Machine-learning estimates, not calculations

formula & symmetry & system & theory & result \\
\hline
theta-Al2O3 & C2/m & lanthanum–magnesium defect pair (LaAl–MgAl) & ML-estimated HSE06 & binding energy (positive if they attract) (La_Al(+2) + Mg_Al(0) → La_Al–Mg_Al(+2)) 0.57 eV \\
bixbyite In2O3 & - & tin–cobalt defect pair (Sn_In–Co_i) & ML-HSE06 & binding energy (positive if they attract) (Fermi level at mid-gap) -0.85 eV \\
tungstenite (WS2) & P63/mmc & calcium–phosphorus defect pair (CaW–PS) & ML-predicted HSE06 & binding energy (positive if they attract) (Ca_W(0) + P_S(0) + h⁺ → Ca_W–P_S(+1)) 1.04 eV \\
wurtzite GaN & P63mc & C on N's site next to Se on N's site & ML-predicted HSE06 & binding energy (positive if they attract) (Fermi level at the valence band's top) -0.06 eV \\